These calculated values have been blurred a little, so none is exact

Task: estimate the approximate HSE06 result for the V_Ge-Li_i complex in Ge-I (remark: the atom fills the vacancy).
Answer: pair binding energy (v_Ge(-4) + Li_i(+1) → v_Ge–Li_i(-3)) 1.45 eV

Task: estimate the approximate HSE06 result for Ca on Ga's site next to interstitial Be in wurtzite GaN.
Answer: neutral complex dissociation energy 4.38 eV

Task: estimate the approximate HSE06 result for the Ge_Y-V_Y pair in C-type Y2O3 (remark: Ge_Y–v_Y(+2) can rearrange into a lower defect; the host may rearrange around Ge_Y–v_Y(+2); a lower state of Ge_Y–v_Y(+2) may be missing; the host may rearrange around v_Y(+2); a lower state of v_Y(+2) may be missing).
Answer: binding energy with the Fermi level at the host's own trapped hole's level 0.48 eV

Task: estimate the approximate HSE06 result for a vacancy on the Zn sublattice directly beside Cl substituting for S in zinc-blende ZnS.
Answer: complex binding energy for total charge -1 1.32 eV

Q: What does approximate HSE06 give for the 1NN complex of a vacant W site with a single Cl atom replacing S in 2H-WS2 (P63/mmc)?
A: The binding energy, neutral complex from neutral partners is 2.79 eV.

Q: What does approximate HSE06 give for As on B's site next to Be on B's site in cubic BAs (F-43m)?
A: The binding energy for As_B(+2) + Be_B(-1) → As_B–Be_B(+1) is 0.55 eV.

Q: What does approximate HSE06 give for Si on the Hf sublattice and a vacant O site side by side in HfZrO4 (Pc) (an ordered alloy)?
A: The binding energy (positive if they attract) (Si_Hf(0) + v_O(0) → Si_Hf–v_O(0)) is 0.59 eV.

Task: estimate the approximate HSE06 result for a nearest-neighbor pair of a missing S atom and Se substituting for S in bulk 2H-MoS2.
Answer: binding energy with the Fermi level at mid-gap -0.01 eV

Q: What does approximate HSE06 give for a complex of N replacing an O atom and a vacancy on the O site in hafnon (HfSiO4)?
A: The binding energy of the +2 complex is 0.65 eV.

Q: What does approximate HSE06 give for a complex of an empty Zr lattice site and one H atom in an interstitial position at nearest-neighbour separation in zircon (ZrSiO4) (remark: v_Zr(-4) may not be converged)?
A: The binding energy for E_F pinned at the host's own trapped electron's level is -0.14 eV.

Q: What does approximate HSE06 give for a missing Ga atom beside substitutional Zn on the Ga sublattice in zinc-blende GaP (F-43m) (remark: Zn_Ga–v_Ga(-1) can rearrange into a lower defect; the host may rearrange around Zn_Ga–v_Ga(-1); Zn_Ga–v_Ga can rearrange into a lower defect; v_Ga can rearrange into a lower defect)?
A: The charge-conserving binding energy for Zn_Ga(-1) + v_Ga(0) → Zn_Ga–v_Ga(-1) is 0.28 eV.

Task: estimate the approximate HSE06 result for the 1NN complex of one Nb atom in place of a host Ti atom with an extra H atom between lattice sites in anatase TiO2.
Answer: binding energy at E_F = mid-gap -0.23 eV